compound, space group, system, functional, result
Ti3Nb2O10F15, Cccm, -, ML-r2SCAN+rVV10 shifted to the HSE06 gap, 589 nm refractive index 1.65
Li2TiN2, P-3m1, at 300 K, ML-r²SCAN, anharmonic phonon linewidth as a percentage of phonon frequency (weighted by heat capacity) 4.69
LaY2Re2SnPt6, P63/mmc, -, ML-r²SCAN, R(550 nm) 52.8 %
"W(111) [Im-3m] grown on SiS2(110) [Ibam], lattice match 2", -, -, ML-r2SCAN+rVV10, interfacial dipole -0.03 eV
monoclinic VAgOF4, P2_1/c, -, ML-r²SCAN, universal anisotropy index A^U 1.26
tetragonal Mo2SmSi2, I4/mmm, -, ML-r²SCAN, lowest Drude plasma frequency 3.41 eV
tetragonal ZnCo3Mn4, I4/mmm, -, ML-r²SCAN, absorptive part of the interband relative permittivity at 1.5 eV 18.2
orthorhombic Zn5La3, Cmcm, -, ML-r²SCAN, "mean ε2 over 800–2500 nm (interband only, no Drude term) 48.8"
monoclinic Cr2CeBa3O9, C2/m, -, ML-r2SCAN+U, conduction-band effective mass along c 16.3 m0
TaHgB, P-31m, -, ML-r²SCAN, Fermi-level density of states 0.270 per eV per atom
orthorhombic Fe2Si3Ir, Cmcm, -, ML-r²SCAN, transport spin polarization 22 %
AuSn3Te4, I4/mmm, -, ML-r2SCAN+rVV10, absorptive part of the interband relative permittivity at 1.5 eV 53.2